Q: What does ML-DFT (r2SCAN) give for ScCo₄PdGa₂ [P4/mmm]?
A: The ⟨ε_2^inter⟩ (800–2500 nm) is 32.8.

Q: What does ML-DFT (r2SCAN) give for Sr₇In₂Sb₆Pd₁₁Pt₆ [P4̄m2]?
A: The ⟨ε_2^inter⟩ (800–2500 nm) is 29.3.

Task: estimate the ML-DFT (r2SCAN) result for NiGaPd [F4̄3m].
Answer: ⟨ε_2^inter⟩ (800–2500 nm) 23.8

Q: What does ML-DFT (r2SCAN) give for Ni₂RhCu [P4/mmm]?
A: The ⟨ε_2^inter⟩ (800–2500 nm) is 58.9.

Q: What does ML-DFT (r2SCAN) give for LaMgPtAg [R3m]?
A: The ⟨ε_2^inter⟩ (800–2500 nm) is 34.0.

Task: estimate the ML-DFT (r2SCAN) result for Y₃Cr₂Cu₁₆Pd₆Au₃ [F4̄3m].
Answer: ⟨ε_2^inter⟩ (800–2500 nm) 46.2

Task: estimate the ML-DFT (r2SCAN) result for Na₃Zn₂Ga [Cmmm].
Answer: ⟨ε_2^inter⟩ (800–2500 nm) 32.9

Task: estimate the ML-DFT (r2SCAN) result for BaPt₂Sn [Pmmn].
Answer: ⟨ε_2^inter⟩ (800–2500 nm) 21.7

Task: estimate the ML-r²SCAN+rVV10 result for La₃Bi₂Pt [Immm].
Answer: ⟨ε_2^inter⟩ (800–2500 nm) 10.2

Q: What does ML-DFT (r2SCAN) give for ScZrAl [C2/m]?
A: The ⟨ε_2^inter⟩ (800–2500 nm) is 41.6.

Q: What does ML-DFT (r2SCAN) give for Sc₂Cr₂In₅Pt₅ [P4/mmm]?
A: The ⟨ε_2^inter⟩ (800–2500 nm) is 39.4.

Task: estimate the ML-DFT (r2SCAN) result for Gd₂Si₂Cl [C2/c].
Answer: ⟨ε_2^inter⟩ (800–2500 nm) 19.1

Q: What does ML-DFT (r2SCAN) give for Ti8PtSi2 [C2/m]?
A: The ⟨ε_2^inter⟩ (800–2500 nm) is 46.0.

Q: What does ML-DFT (r2SCAN) give for Ga5ZnTi2 [Pbam]?
A: The ⟨ε_2^inter⟩ (800–2500 nm) is 26.1.

Q: What does ML-DFT (r2SCAN) give for Ta₃SnN₄ [Pm3̄m]?
A: The ⟨ε_2^inter⟩ (800–2500 nm) is 34.9.

Q: What does ML-DFT (r2SCAN) give for Zr2Pt3Rh [P63/mmc]?
A: The ⟨ε_2^inter⟩ (800–2500 nm) is 44.6.

Task: estimate the ML-r²SCAN+rVV10 result for Cr₄AgHOs₆N₂O₂ [P6̄m2].
Answer: ⟨ε_2^inter⟩ (800–2500 nm) 35.7

Q: What does ML-DFT (r2SCAN) give for Ga6Sn3Pd28PtAu [I222]?
A: The ⟨ε_2^inter⟩ (800–2500 nm) is 50.0.

Task: estimate the ML-DFT (r2SCAN) result for VGa2 [I41/amd].
Answer: ⟨ε_2^inter⟩ (800–2500 nm) 29.8

Q: What does ML-DFT (r2SCAN) give for Li₇Zr₇Mn₃Ag₈ [P6̄m2]?
A: The ⟨ε_2^inter⟩ (800–2500 nm) is 43.6.

Q: What does ML-DFT (r2SCAN) give for Sr2LaSb6Pd3 [R-3m]?
A: The ⟨ε_2^inter⟩ (800–2500 nm) is 27.9.

Q: What does ML-DFT (r2SCAN) give for Ta₆Ge₃B₉Mo₂ [Pnma]?
A: The ⟨ε_2^inter⟩ (800–2500 nm) is 51.9.

Q: What does ML-DFT (r2SCAN) give for CaLa₉Ag₂Au₂ [Pnma]?
A: The ⟨ε_2^inter⟩ (800–2500 nm) is 47.1.

Q: What does ML-DFT (r2SCAN) give for Sr₃Ag₂O₅ [Immm]?
A: The ⟨ε_2^inter⟩ (800–2500 nm) is 2.3.